Properties predicted by machine learning for real and hypothetical materials (not first-principles results)

Q: What does ML-r2SCAN+rVV10 with HSE06 band edges give for Fm-3m Rh(100) on P-3m1 La2O2S(0001), fit 3 (remark: this method failed a lab check)?
A: The Φ_Bn is 1.8 eV.

Q: What does ML-r2SCAN+rVV10 with HSE06 band edges give for I replacing O in RbAgO in Pnma (remark: further charges may be stable)?
A: The charge-state transition level (+1/0) referenced to the VBM is 1.9 eV.

Q: What does ML-r²SCAN give for LiPb₂IO₆ in Pa3̄?
A: The shear modulus is 33 GPa.

Q: What does ML-r²SCAN give for the (2-1-13) surface of Nb3NdN in R-3?
A: The surface energy per unit area is 1.7 J/m².

Q: What does ML-r²SCAN give for La4Zn4Tc3B2N7 in Cm?
A: The compression modulus is 143 GPa.

Task: estimate the ML-r2SCAN+rVV10 result for CaAlIO₆ in P3̄1c.
Answer: shear modulus 65 GPa

Task: estimate the ML-RPBE result for the (0 1 0) face of HgSe (mercury selenide) in Pnma.
Answer: RPBE-calculated hydrogen adsorption energy ΔE_H* 0.9 eV

Task: estimate the ML-r2SCAN+rVV10 result for Fr₂RuBr₆ in Fm3̄m.
Answer: electron band mass 7 m_e

Q: What does ML-r²SCAN give for the (0001) surface of TaFe3 in R-3m?
A: The work function φ is 4.3 eV.

Q: What does ML-r2SCAN+rVV10 give for NbRu (101) grown on trigonal Si₃N₄ (101̄0) (remark: this method failed a lab check)?
A: The W_sep is 3.5 J/m².

Q: What does ML-r²SCAN give for Ba3Ir2Zn in P21/c?
A: The compression modulus is 34 GPa.

Q: What does ML-r²SCAN give for ordered Hf₀.₅Ti₀.₅Ta₇.₅Nb₇.₅ in Pm3̄m?
A: The formation enthalpy is 0.0 eV per atom.

Task: estimate the ML-r2SCAN+rVV10 result for Cr₂AlC (0001) grown on hexagonal WTe₂ (0001) (remark: this method failed a lab check).
Answer: W_sep 1.6 J/m²

Task: estimate the ML model of a dielectric-dependent hybrid+SOC result for β-Al0.5Ga1.5O3/β-Al0.25In0.25Ga1.5O3 on β-Al0.75Ga1.25O3(001) (remark: this method failed a lab check).
Answer: barrier height for holes going from β-Al₀.₅Ga₁.₅O₃ to β-Al₀.₂₅In₀.₂₅Ga₁.₅O₃ 0.0 eV

Q: What does ML-r²SCAN give for Ba₂La₂MgTa₂BeO₁₂ in P1̄ (remark: without LO-TO splitting)?
A: The highest phonon wavenumber at q = 0 (without LO–TO splitting) is 855 cm^-1.

Q: What does ML-HSE give for the (1 3 0) face of Pb₆WO₆(BO₃)₂ in Cmcm (from the bulk band edges)?
A: The ionization potential is 5.7 eV.

Task: estimate the ML-r2SCAN+rVV10 result for CaF₂ (111) grown on CaSO₄ (001) (remark: this method failed a lab check).
Answer: W_sep 0.5 J/m²

Q: What does ML-r2SCAN+rVV10 give for WC (101̄0) grown on Ba₂PdF₆ (100), fit 2 (remark: this method failed a lab check)?
A: The W_sep is 0.5 J/m².

Task: estimate the ML-r2SCAN+U+rVV10 result for V₄P₂SCl₂₁O₂ in R3.
Answer: formation enthalpy -1.2 eV per atom

Q: What does ML-HSE give for Ga₃PSe₂ in R3m?
A: The estimated VBM–CBM gap is 1.6 eV.

Q: What does ML-HSE give for CaCdBe(SO₄)F₄ in Amm2?
A: The estimated VBM–CBM gap is 6.1 eV.

Q: What does ML-GW (G0W0 from HSE06) give for KTb₂CuSe₄ in Cmcm (remark: 4f levels left out)?
A: The estimated VBM–CBM gap is 2.0 eV.

Task: estimate the ML-r²SCAN result for Ce5AsS4 in I4/mmm.
Answer: electron-phonon resistivity at 300 K 27 μΩ·cm

Q: What does ML-r²SCAN give for CaF₄ in P2₁/m?
A: The ε_s is 15.

Task: estimate the ML-r2SCAN+rVV10 result for monolayer BiOBr on a Sb (011̄2) electrode.
Answer: work per unit area to rigidly separate the interface 0.3 J/m²

Task: estimate the ML-r²SCAN result for largely disordered BeIr in contact with a-ZrO₂ (remark: a learned potential made the glass).
Answer: unrelaxed W_ad 3.2 J/m²

Task: estimate the ML model of a dielectric-dependent hybrid+SOC result for the β-(Al₀.₃₇₅Ga₀.₆₂₅)₂O₃/β-(Al₀.₇₅Ga₀.₂₅)₂O₃ interface, (2̄01) orientation, at the in-plane lattice constant of β-Al₀.₂₅Ga₁.₇₅O₃ (remark: this method failed a lab check).
Answer: barrier height for electrons going from β-Al₀.₇₅Ga₁.₂₅O₃ to β-Al₁.₅Ga₀.₅O₃ 0.6 eV

Q: What does ML-r²SCAN give for Ca₂ZnAsP in Cmc2₁ (remark: without LO-TO splitting)?
A: The highest phonon wavenumber at q = 0 (without LO–TO splitting) is 299 cm^-1.

Q: What does ML-r²SCAN give for LaYMg6 in R-3m?
A: The compression modulus is 40 GPa.

Q: What does ML-r2SCAN+rVV10 with HSE06 band edges give for TiN(001) on TeO2(100) (paratellurite structure)?
A: The Φ_Bn is 1.5 eV.

Task: estimate the ML-r²SCAN result for F dissolved in Pd at 400 K.
Answer: grain boundary segregation free energy -0.8 eV

Q: What does ML-HSE give for K₄B₆Bi₅Sb₆ in F23?
A: The estimated VBM–CBM gap is 0.8 eV.